Rough figures, taken from calculations and perturbed at random.

For Alᵢ migration in 4H-carborundum (P6₃mc, +1 charge state), the approximate r2SCAN barrier to migration along the (0 0 1) plane is 1.60 eV.
Here the trap depth Ec − Et (−1/−2) for Ga on Si's site next to Ga on Si's site in zinc-blende SiGe (F-43m, an ordered alloy) is given by approximate HSE06 as 0.3 eV.
According to approximate r2SCAN, the E(d = 5.68 Å) − E(nearest pair) for q = +1 (lowest found) for the P-C pair (P_Ge–C_Ge) in diamond-cubic germanium equals about -0.40 eV.
Based on approximate r2SCAN, the interfacial segregation energy relative to bulk In₀.₅Ga₀.₅P for Si in place of Al, Ga or In at the interface of In0.5Al0.5P on In0.5Ga0.5P(001) (1.55×10¹⁴ per cm²) is estimated at about 0.02 eV.
Within the approximate HSE06 approximation, the trap depth Ec − Et (−2/−3) for the vacancy-vacancy pair (V_O–V_O) in monoclinic zirconium(IV) oxide (remark: at or just beyond a band edge in HSE06) takes the value 0.1 eV.
According to approximate HSE06, the metastable trap depth Ec − Et (0/−1) for the P-F pair (P_Si–F_O) in hafnium(IV) silicate (I4₁/amd) equals about 0.4 eV.
Approximate HSE06 | Auᵢ migration in zircon-type hafnium(IV) silicate (I4₁/amd, -1 charge state) | E_mig along [0 0 1] | about 0.3 eV
At the approximate r2SCAN level, the ΔE (main interface site → interstitial site in Si interior) for S in place of Ge or Si at the interface of Ge on Si(110) (1.59×10¹⁴ per cm²) is about 0.13 eV.
Entry for crystalline HfNbN2 on amorphous ZrO2 with 2 O/nm² between them (remark: a learned potential made the glass): approximate r2SCAN work of separation W_sep without relaxation = 4.46 J m-2.
For a system consisting of Ir Σ3(111) GB + C (interstitial, site 1), the approximate r²SCAN (Ansatz, relaxing) energy of segregation per defect is -0.3 eV.
Within the approximate r²SCAN+rVV10 with HSE06 band edges approximation, the valence-band edge of the film above that of the substrate for a RbLuSe₂(0001)/CuInSe₂(101) stack takes the value 0.32 eV.
Using approximate HSE06, we find that the association energy (neutral defects, energy released on pairing) for Na on Sn's site next to a vacancy of O in α-SnO (P4/nmm) is about 0.75 eV.
